Estimates from a network trained on simulations (not first-principles results):

When Zn3Ag2La3 (Cmcm) is calculated with ML-DFT-r2SCAN, the negative of the ratio of the real to the imaginary part of the permittivity at 633 nm is 0.67.

When Pd2Cu6In3Sm2 (P4/mbm) is calculated with ML-DFT-r2SCAN, the negative of the ratio of the real to the imaginary part of the permittivity at 633 nm is 0.55.